A fitted model's guesses for known or invented materials (not calculations).

With ML-HSE06, we obtain for the (100) surface of In3AlSb4 in P-43m (from the bulk band edges) a valence band maximum below the vacuum level of 4.65 eV.

With ML-r2SCAN, we obtain for orthorhombic Ru<sub>2</sub>MgGe in Cmcm a predicted E<sub>g</sub> of 0.00 eV.

Calculations on Ta<sub>3</sub>S<sub>2</sub>(010)/TaVO<sub>5</sub>(100) with ML-r2SCAN+rVV10 with HSE06 band edges (remark: this method failed a lab check) yield an n-type barrier height of 0.07 eV.

Calculations on Al<sub>0.51</sub>Sn<sub>0.39</sub>In<sub>0.1</sub>O<sub>1.695</sub> glass with ML-r2SCAN+rVV10 (remark: a learned potential made the glass) yield a formation energy per atom of -2.43 eV per atom.

Calculations on the neutral nitrogen vacancy (V<sub>N</sub>) in monoclinic Mg<sub>8</sub>CaN<sub>6</sub> in C2/m (N-rich) with ML-r2SCAN yield a ΔE<sub>f</sub> of 3.50 eV.

Calculations on monoclinic KTl<sub>2</sub>CaFe<sub>2</sub>P<sub>3</sub>O<sub>12</sub> in C2/c with ML-HSE06, on the structure from r2SCAN+U yield an electronic contribution to the dielectric constant of 3.20.

With ML-r2SCAN, we obtain for the monoclinic Sn<sub>6</sub>Ga<sub>5</sub>Nb<sub>3</sub>Ge<sub>6</sub> (100) surface in C2/m a surface energy σ of 0.69 J m⁻².

Calculations on trigonal Ta<sub>3</sub>Sc<sub>4</sub>La<sub>5</sub>N<sub>12</sub> in P-3m1 with ML-r2SCAN yield a B<sub>0</sub> of 188 GPa.

With ML-r2SCAN+rVV10, we obtain for amorphous Ge22Se43S35 (remark: a learned potential made the glass) a formation energy per atom of -0.13 eV per atom.

Calculations on the neutral dysprosium vacancy (V<sub>Dy</sub>) in orthorhombic DyOS in Cmce (Dy-rich) with ML-r2SCAN yield a ΔE<sub>f</sub> of 9.34 eV.

Calculations on amorphous La27Ga18Te55 with ML-r2SCAN with HSE06's shift (remark: a learned potential made the glass; this method failed a lab check) yield a predicted optical band gap (Tauc) of 1.57 eV.

With ML-r2SCAN with hybrid band edges, we obtain for amorphous Hf0.6Ti0.4O2 on monolayer MoS2 (remark: a learned potential made the glass; this method failed a lab check) a conduction-band offset ΔE<sub>c</sub> (insulator relative to the semiconductor) of 1.32 eV.

With ML-LDA, we obtain for trigonal Pd<sub>25</sub>Ge<sub>9</sub> in P-3 a predicted E<sub>g</sub> of 0.00 eV.

With ML-r2SCAN+rVV10 with HSE06 band edges, we obtain for Ta<sub>3</sub>Al<sub>2</sub>C(100)/KMgF<sub>3</sub>(100) (remark: this method failed a lab check) an n-type barrier height of 2.95 eV.

Calculations on RuAl(110) deposited on ThO<sub>2</sub>(111) with ML-r2SCAN+rVV10 with HSE06 band edges yield an n-type barrier height of 2.41 eV.

With ML-r2SCAN, we obtain for orthorhombic Ca<sub>2</sub>OS in Cmc2<sub>1</sub> a hole mass of 1.32 m₀.

With ML-r2SCAN+rVV10, we obtain for monoclinic C<sub>10</sub>H<sub>14</sub>N<sub>8</sub>O<sub>4</sub>S<sub>2</sub> in P2<sub>1</sub>/c a hole mass of 7.8 m₀.

Calculations on monoclinic K<sub>2</sub>Zn<sub>2</sub>SbAs<sub>3</sub> in C2 (at 300 K) with ML-r2SCAN+rVV10 yield an isotope-pure lattice thermal conductivity (LTC) of 1.28 W m⁻¹ K⁻¹.

With ML-r2SCAN, we obtain for Mg4Sb4Pd11Pt3 in P3m1 a plasma frequency of 3.88 eV.

Calculations on Nd$_{2}$PdNi$_{2}$ in P4/mbm with ML-r2SCAN yield an intrinsic resistivity at 300 K of 39.8 μΩ·cm.

Calculations on monoclinic Ga<sub>3</sub>Pr<sub>2</sub>La<sub>4</sub>N<sub>9</sub> in C2/c with ML-r2SCANh yield an electronic contribution to the dielectric constant of 7.18.

Calculations on α-In<sub>2</sub>Se<sub>3</sub> monolayer (tetrahedral In down)/Au(111) with ML-r2SCAN+rVV10 yield a work of separation without relaxation of 0.51 J m⁻².

Calculations on GaAs/Si0.90625Sn0.09375 on In0.5Al0.5As(001) with ML-HSE06 + SOC (remark: this method failed a lab check) yield a VBO (first layer − the second layer) of -0.03 eV.

Calculations on B<sub>14</sub>Ca<sub>67</sub>Ti<sub>19</sub> glass with ML-r2SCAN (remark: a learned potential made the glass; the modulus is about 15% above a fully relaxed glass's) yield a Young's modulus of 22.1 GPa.

Calculations on SnS monolayer/CoSi<sub>2</sub>(111) with ML-r2SCAN+rVV10 with HSE06 band edges (remark: this method failed a lab check) yield an n-type barrier height of 1.32 eV.

Calculations on the Cd<sub>0.5625</sub>Zn<sub>0.4375</sub>Se–Al<sub>0.625</sub>Ga<sub>0.375</sub>As<sub>0.375</sub>Sb<sub>0.625</sub> heterointerface, pseudomorphic on InP(001) with ML-HSE06 + SOC (remark: this method failed a lab check) yield a CBO (second layer − the first layer) of 0.95 eV.

With ML-r2SCAN, we obtain for HfO<sub>2</sub> with a crystalline Ti<sub>3</sub>SnC<sub>4</sub> overlayer (remark: a learned potential made the glass; this method failed a lab check) a WF_eff of 4.40 eV.

With ML-r2SCAN, we obtain for the orthorhombic HgNaAsO<sub>4</sub> (100) surface in Cmcm (from the bulk band edges) a valence band maximum below the vacuum level of 6.88 eV.

With ML-PBEsol, we obtain for the tetragonal Ti<sub>2</sub>Y<sub>2</sub>SiGeC (001) surface in I4/mmm a work function of 2.90 eV.

Calculations on orthorhombic TiPaNpNa<sub>3</sub>Se<sub>6</sub> in Cmmm with ML-HSE06 yield a predicted E<sub>g</sub> of 0.98 eV.

With ML-r2SCAN, we obtain for monoclinic Cs<sub>3</sub>SbO<sub>4</sub> in P2/c (remark: without LO-TO splitting) an ω<sub>max</sub>(Γ) of 649 cm⁻¹.

With ML-r2SCAN+rVV10, we obtain for the Tl(0001)/MnGa(001) interface (remark: this method failed a lab check) a work of separation of 1.87 J m⁻².